Learned estimates of DFT results for known or invented materials

We ran ML-r2SCAN on cubic Ta3WRe2C in Fd-3m, cubic and found that its stiffness coefficient c11 is 510 GPa.